Estimates, from a fitted model

Columns: ML-estimated band gap [electron-volts]; ML-estimated formation enthalpy [eV/atom]
Rb2TcI6 1.3, -0.90
RbSe0.95C0.05B3O7 4.9, -2.16
EuCu2Sn0.3Ge0.7Se4 (space group Ama2) 1.7, -0.84
Li2Zn3O4 3.7, -1.88
PS12Y4YbZn2 2.2, -1.74
KSrTeO2 2.3, -2.03
ZnO0.1Se0.9 2.4, -0.90
B0.97Al0.03N 5.9, -1.32